# Surrogate-model predictions for real and hypothetical materials (not calculations)

1. Au-doped Al at 650 K: ML-r2SCAN free energy of grain boundary segregation -0.44 eV
2. NiAl(110) on a brookite-type TiO<sub>2</sub>(110) substrate: ML-r2SCAN+rVV10 (remark: this method failed a lab check) ideal work of separation (W<sub>sep</sub>) 0.95 J/m2
3. tetragonal Rb<sub>2</sub>ZnCl<sub>4</sub> (rubidium tetrachlorozincate) (P-42m, tetragonal), Cl<sub>i</sub> defect, in the growth that favours it most: ML-r2SCAN+rVV10 with HSE06 band edges (remark: further charges may be stable) formation energy with the Fermi level at midgap 0.86 eV
4. Zr7TaInRu3O24 (Amm2): ML-r2SCAN+rVV10 effective mass of holes 5.6 m0
5. monoclinic CaCr<sub>2</sub>O<sub>7</sub> (calcium dichromate) (P2<sub>1</sub>, monoclinic), (001)-oriented surface: ML-r2SCAN ionisation energy 8.61 eV
6. triclinic Ba<sub>7</sub>CuW<sub>8</sub>O<sub>32</sub> (P1, triclinic): ML-B3LYP (remark: without LO-TO splitting) ω<sub>max</sub>(Γ) 977 cm-1
7. monoclinic PdSO<sub>4</sub> (palladium(II) sulfate) (C2/c, monoclinic), Cl<sub>O</sub> defect: ML-DD-RSH-CAM (remark: further charges may be stable) transition level ε(0/+1) measured from the VBM 1.89 eV
8. Ni-doped Ir at 900 K: ML-r2SCAN free energy of grain boundary segregation -0.21 eV